ML-r²SCAN+U gives Ba₂VFeO₆ in P1̄ a conduction-band effective mass of 6.3 m_0.

ML-r²SCAN+rVV10 predicts that C₁₂H₁₇NO₃S in P1̄ has a conduction-band effective mass of 7.4 m_0.

ML-DFT-r2SCAN predicts that HoNO4 in I41/amd has a conduction-band effective mass of 2.09 m_0.

ML-r²SCAN+U predicts that ZnHgNiF6 in P-31c has a conduction-band effective mass of 0.48 m_0.

ML-r²SCAN+U predicts that CuPt₂TiO₇ in P1̄ has a conduction-band effective mass of 3.6 m_0.

ML-r²SCAN+U gives YCrMoO6 in P-31c a conduction-band effective mass of 2.30 m_0.

ML-DFT-r2SCAN predicts that BeAl₂Te₄ in I4̄2m has a conduction-band effective mass of 0.38 m_0.

ML-r²SCAN+U+rVV10 gives Mn₃PtO₈ in Ama2 a conduction-band effective mass of 1.56 m_0.

ML-r²SCAN+rVV10 gives CsRbAu2Se2 in Amm2 a conduction-band effective mass of 0.46 m_0.

ML-r²SCAN+rVV10 predicts that FrKNaSb in P3̄m1 has a conduction-band effective mass of 0.146 m_0.

ML-DFT-r2SCAN gives LiTl₂Al₃F₁₂ in P2₁2₁2₁ a conduction-band effective mass of 1.85 m_0.

ML-DFT-r2SCAN predicts that CaMgH₄O₄ in P1̄ has a conduction-band effective mass of 0.51 m_0.

ML-r²SCAN+rVV10 predicts that Se₁₄H₁₀N₂ZnO₄S₄ in P1̄ has a conduction-band effective mass of 1.94 m_0.

ML-DFT-r2SCAN predicts that Ga₃BC₃ in P6₃/mmc has a conduction-band effective mass of 0.34 m_0.

ML-DFT-r2SCAN predicts that Ba2Ag5BiO6 in C2/m has a conduction-band effective mass of 1.20 m_0.

ML-r²SCAN+U predicts that BaSrNi₂O₆ in P6̄m2 has a conduction-band effective mass of 2.36 m_0.